| Formula | Space group | System | Method | Remark | Result |
|---|---|---|---|---|---|
| Zr<sub>3</sub>TiO<sub>8</sub> | Ia-3 | (111)-oriented surface, from the bulk band edges | ML-DFT-r2SCAN | - | ionization energy 7.2 eV |
| K5AuO2Te | P4/mmm | - | ML-r2SCAN+rVV10 | - | electron effective mass 1.0 electron masses |
| Sr3CaAl4Sn4N12 | P1 | neutral N vacancy, N-rich | ML-DFT-r2SCAN | - | formation energy 1.9 eV |
| Bi<sub>2</sub>NiO<sub>5</sub> | P2<sub>1</sub>2<sub>1</sub>2<sub>1</sub> | - | ML-r2SCAN+U | - | formation energy -1.1 eV per atom |
| amorphous Tm2O3 on 4H-SiC | - | - | ML-r2SCAN with hybrid band edges | a learned potential made the glass; this method failed a lab check; 4f levels left out | electron barrier -0.1 eV |
| LaTiTaO<sub>6</sub> | Pna2<sub>1</sub> | - | ML-DFT-r2SCAN | - | electron effective mass 2.2 electron masses |
| MgAs4 | P41212 | Te on As's site | ML-DD-RSH-CAM | further charges may be stable | transition level above valence band (0/-1) 1.5 eV |
| W<sub>5</sub>Se<sub>4</sub>O<sub>6</sub> | R3m | temperature: 300 | ML-r2SCAN+D4 | - | mean lattice thermal conductivity with one isotope of each element at 300 K by the Boltzmann equation in r2SCAN 47 W/(m K) |